Machine-learning estimates for real and hypothetical materials:

ML-r2SCAN+rVV10 run on Mn2AgBiI6Cl2 (C2/m) finished: modulus of rigidity = 8 GPa
ML-r2SCAN meta-GGA run on lutetium nickel oxide (LuNiO2) (R-3) finished: modulus of rigidity = 34 GPa